These calculated values have been blurred a little, so none is exact

{"formula": "monoclinic HfO2", "sg": "P21/c", "case": "S on the O site beside an In_Hf substitution", "xc": "approximate HSE06", "remark": "In_Hf–S_O(+5) can rearrange into a lower defect; In_Hf–S_O(+5) may not be converged; the host may rearrange around S_O(+6); S_O(+6) may not be converged; a level of In_Hf–S_O may be missing", "binding energy (positive if they attract) (In_Hf(-1) + S_O(+6) → In_Hf–S_O(+5)) [eV]": 1.95}